formula & symmetry & functional & remark & result \\
\hline
Im-3m Na(100) on P-3m1 SrZn2P2(10-11) & - & ML-r²SCAN+rVV10 & this method failed a lab check & interfacial work of separation 0.54 J/m2 \\
cubic MgAg(100)/hexagonal KSnAs(10$\bar{1}$0) contact & - & ML-r²SCAN+rVV10 with HSE06 band edges & this method failed a lab check & n-type SBH 0.83 eV \\
Ge2TeS3 & Cm & ML-r²SCAN+rVV10 & - & m$_h$* 1.41 m₀ \\
I4/mmm Sr3Ti2O7(001) on I-42d ZnSnP2(100) & - & ML-r²SCAN+rVV10 with HSE06 band edges & - & valence-band offset (Sr$_3$Ti$_2$O$_7$ minus ZnSnP$_2$) -2.12 eV \\